Estimated by a model fitted to DFT

Within ML-predicted r2SCAN+rVV10, NiGe(001) (Pnma)/TeO₂(110) (P4₁2₁2) (remark: this method failed a lab check: work of separation) is found to have a work of separation of 0.94 J/m². Within ML-predicted r2SCAN+rVV10, CuAlTe₂(110) (I4̄2d)/PbS(110) (Fm3̄m) is found to have a work of separation of 0.92 J/m². Cu₂O(111) (Pn3̄m)/Ca₂Pt₃O₈(0001) (R3̄m) was studied in ML-predicted r2SCAN+rVV10, where its work of separation equals 1.37 J/m². Pmmn TaNi3(010) on Cmcm ZrSi2(021) was studied in ML-predicted r2SCAN+rVV10, where its work of separation equals 4.52 J/m². Within ML-predicted r2SCAN+rVV10, Pr₂O₂Se(0001) (P3̄m1)/NaErS₂(0001) (R3̄m) is found to have a work of separation of 0.55 J/m². PtSe₂(0001) (P3̄m1)/Ni₃P(100) (I4̄) was studied in ML-predicted r2SCAN+rVV10, where its work of separation equals 1.37 J/m². Within ML-predicted r2SCAN+rVV10, Cu₂SnTe₃(010) (Imm2)/PdAs₂(110) (Pa3̄) is found to have a work of separation of 1.06 J/m². Within ML-predicted r2SCAN+rVV10, Fe(100) (Im3̄m)/Ba₂ZrO₄(001) (I4/mmm) (remark: this method failed a lab check: work of separation) is found to have a work of separation of 0.66 J/m². LaMg₃(111) (Fm3̄m)/Cu(110) (Fm3̄m) was studied in ML-predicted r2SCAN+rVV10, where its work of separation equals 2.72 J/m². Within ML-predicted r2SCAN+rVV10, YbSi₂(112̄1) (P6/mmm)/V₂AlC(0001) (P6₃/mmc) is found to have a work of separation of 3.69 J/m². TaN(100) (Fm3̄m)/Ta₃Al₂C(100) (P4₁32) was studied in ML-predicted r2SCAN+rVV10, where its work of separation equals 4.16 J/m². P63/mmc Ta2AlC(0001) on R-3m KDyS2(0001) was studied in ML-predicted r2SCAN+rVV10 (remark: this method failed a lab check: work of separation), where its work of separation equals 0.42 J/m².